* crystalline MoWN2/a-SiO2 stack: ML-r²SCAN (remark: a learned potential made the glass; this method failed a lab check) effective work function 4.44 eV
* GaP4(201) surface in P41212, #92: ML-r2SCAN+rVV10 ionization potential 5.16 eV
* a-Ge36S27Te37: ML-r2SCAN+rVV10 (remark: a learned potential made the glass) density 4.49 g/cm³
* amorphous 63Ta2O5-37Al2O3 (mol%): ML-r²SCAN (remark: a learned potential made the glass) static dielectric constant 13.4
* GaTaO2(010) surface in Cmmm, #65: ML-r²SCAN work function 4.16 eV
* double perovskite NaLa2RuO6(11-2) surface, from the bulk band edges: ML-r²SCAN ionization potential 5.40 eV
* NbRu(101)/Cu(100): ML-r2SCAN+rVV10 (remark: this method failed a lab check) work of separation 3.82 J/m²
* Fr2Cs2KF5 in P42/nmc: ML-HSE06 electronic permittivity 2.24
* AgGa2PO2 in I-4m2, Fe on Ga's site: ML-r2SCAN+rVV10 with HSE06 band edges (remark: further charges may be stable) transition level above valence band (+1/0) 0.28 eV
* ordered In0.5Ga0.5Ir(0001) surface in P63/mmc, #194: an ML model of the study of adsorption in HSE06 (starting from r2SCAN's structures) adsorption energy of H2O by HSE06 -0.42 eV
* Pm2ZrCd4Sn in R3m, #160: ML-r²SCAN energy of formation -0.37 eV per atom
* Al5C3N(0001) covered by TaIr3(100): ML-r2SCAN+rVV10 with HSE06 band edges (remark: this method failed a lab check) electron barrier 0.65 eV